Estimates, from a fitted model

Columns: ML-estimated room-temperature thermal conductivity [W/(m K)]; ML-estimated melting point [K]; ML-estimated volume modulus [GPa]; ML-estimated formation enthalpy [eV atom⁻¹]
Yb₃Ga₅O₁₂ | 5.9 2124 180 -2.86
Sr₄Ge₂Te₉ (Pbam, No. 55) | 0.68 1202 29 -1.07
NdMn₂ClO₄ | 2.9 1683 100 -2.57
CeOSbS₂ | 0.9 1413 68 -1.90
Si₃NiAs₄ | 7.3 1126 90 -0.18
Al2AgAsO6 | 2.9 1381 110 -2.30
SmOSbSe₂ | 1.5 1320 62 -1.73
Mn₂Ge₀.₃₇Si₀.₆₃ | 7.4 1373 110 -0.27
GeGaNi | 48 974 120 -0.32
Ca₀.₇₃Mg₀.₂₇F₂ | 4.4 1425 80 -4.14
Cs₀.₄₀₈InCu₀.₂₇₂Ag₀.₃Te₂ | 0.48 983 24 -0.53
Mg2Ge0.16Si0.84 | 4.3 1330 55 -0.25
FeBiCrF₂ | 2.6 1172 59 -1.45
ReBr₄ | 1.3 582 13 -0.47
Li2SiSe3 | 2.3 939 33 -1.03
LiPH₆O₆ | 1.0 577 30 -1.59